Sn₅O₇ in P6/mmm; ML-PBEsol+U (remark: without LO-TO splitting); highest optical phonon frequency at Γ 668 cm-1